Approximate values: calculated results with some random noise added.

For Ca migration by the interstitial mechanism in SrTiO3 (I4/mcm, tetragonal, charge +2), approximate DFT (r2SCAN) gives the migration barrier (in all three dimensions) as about 1.2 eV.
The approximate hybrid DFT (HSE06) value of the migration barrier (in all three dimensions) for vacancy-mediated Al diffusion on the Sn sublattice in rutile tin(IV) oxide (P42/mnm, net charge -5) (remark: The guest and the vacancy have formal charges of one sign, so they may repel, and be kept together only by the definition) is about 2.5 eV.
In the case of As migration by the vacancy mechanism in Ge (Fd-3m, diamond-cubic, on Ge's site, paired with a vacancy of Ge, charge -2, unpaired electrons: 1) (remark: At the lowest form or the saddle a carrier is only weakly bound, and spreads over much of the supercell; The program warned of excitonic_instability at the lowest form or on the highest hop, so an electronic state may not be the lowest), the migration barrier (in all three dimensions) from approximate DFT (r2SCAN) is about 1.1 eV.
The approximate hybrid DFT (HSE06) data give the migration barrier (in all three dimensions) for vacancy-mediated Fe diffusion on the In sublattice in zinc blende indium monophosphide (F-43m, triply negative, unpaired electrons: 5) as 1.95 eV.
Note that the approximate DFT (r2SCAN) migration barrier (in all three dimensions) for Ag migration by the interstitial mechanism in ZrO2 (P21/c, monoclinic, charge +2, unpaired electrons: 1) is about 2.55 eV.
System: In diffusing interstitially in zinc blende ZnSe (F-43m, triply positive); functional: approximate hybrid DFT (HSE06); migration barrier (in all three dimensions): about 1.8 eV.
